Surrogate-model predictions

An arsenic atom occupying an oxygen site next to strontium at an aluminum site in sapphire (Al2O3) was studied in ML-estimated HSE06 (remark: shallow levels aren't counted), where its ε(+4/+2) referenced to the valence band edge equals 1.56 eV.